These calculated values have been blurred a little, so none is exact.

Going by approximate HSE06, the E_rel of the interface interstitial vs. the main interface site for the hydrogen interstitial defect at the interface formed by GaAs on the (110) face of germanium (1.46×10¹⁴ atoms/cm²) (remark: another sort of site lies lower) should be 0.0 eV.
For Sb_Si at the a-Ti0.33Si0.67/Si contact (plane 4, site 1, 4 Si neighbours, sample 3), approximate HSE06 with spin–orbit coupling gives the electron Schottky barrier shift Δφ_Bn as about -0.97 eV.
In the approximate r2SCAN with HSE06 band edges description of AlN (0001) with an AuIn2 overlayer (remark: this method failed its lab check), the n-SBH is about 2.29 eV.
Turning to gallium diffusing interstitially in WS2 (P63/mmc, bulk 2H, q=+1) (remark: r2SCAN's barrier changed by -0.15 eV from the smaller supercell to the larger, so it may not be converged in the cell's size), the approximate r2SCAN energy barrier for migration within the (0 0 1) plane amounts to about 1.24 eV.
Applied to C on N's site next to Ge on Al's site in wurtzite AlN (P63mc), approximate r2SCAN gives the (0/2-) thermodynamic transition level above the valence band edge as 4.85 eV.
If you need the relative energy (N site in bulk-like GaN vs. main interface site) for the AlN/GaN(0001) heterojunction with an interfacial Bi_N defect (2.85×10¹⁴ atoms/cm²), approximate r2SCAN gives about 0.0 eV.
In this work, the conduction band offset ΔE_c (positive if lower in the first layer) for MgS0.8125Te0.1875/CdS0.4375Se0.5625 on InP(001) at the approximate HSE06 with spin–orbit coupling level is about -1.50 eV.
The pairing energy (positive = bound) for Fermi level at the valence band maximum for O on P's site next to a vacancy of In in zinc-blende InP (F-43m) (remark: O_P–v_In(+2) can rearrange into a lower defect; O_P–v_In can rearrange into a lower defect; the host may rearrange around O_P–v_In(+2); v_In(0) can rearrange into a lower defect; the host may rearrange around v_In(0); v_In can rearrange into a lower defect), according to approximate HSE06, is 1.7 eV.
The table lists the approximate r2SCAN migration barrier for 3D diffusion for carbon diffusing interstitially in InP (q=+2) as 0.87 eV.
The approximate HSE06 with spin–orbit coupling number for the segregation energy ΔE_seg vs. bulk of Sb_Si at the a-Co0.50Si0.50/Si contact (plane 3, site 3, 4 Si neighbours, sample 2) is -1.1 eV.
Method: approximate HSE06; property: (4+/2+) thermodynamic transition level above the valence band edge; structure: the aluminum-carbon pair (AlIn–CO) in bixbyite In2O3 (Ia-3); value: about 2.31 eV.
Going by approximate HSE06, the pairing energy (positive = bound) for (Ge_Al-Li_Al)^• from Ge_Al^• + Li_Al^× for the germanium-lithium pair (GeAl–LiAl) in AlN should be about -0.22 eV.
